YTlS4 (space group P2/c), (011) surface, from the bulk band edges / ML-r²SCAN / CBM depth below vacuum 4.0 eV
orthorhombic Tl2CuVSe4 (space group C2221), antisite vanadium on the copper sublattice / ML-HSE (remark: further charges may be stable) / (0/-1) level's depth below the conduction band minimum 0.3 eV